Calculated results with some random noise added

approximate HSE06 hybrid DFT run on YOF (space group R-3m), Pd migration by the interstitial mechanism, rhombohedral, charge 0 finished: migration barrier in the (0 0 1) plane = 2.09 eV
approximate r2SCAN meta-GGA run on 3C-SiC (space group F-43m, no. 216), migration of the germanium interstitial, charge state 0 finished: E_mig for 3D diffusion = 2 eV
approximate HSE06 hybrid DFT run on garnet Y3Al5O12 (space group Ia-3d, no. 230), migration of the indium interstitial, charge state +3 finished: E_mig for 3D diffusion = 1.15 eV
approximate HSE06 hybrid DFT run on bixbyite Sc2O3 (space group Ia-3, no. 206), migration of the Fe_Sc–v_Sc pair, charge state -3, unpaired electrons: 5 finished: E_mig for 3D diffusion = 1.92 eV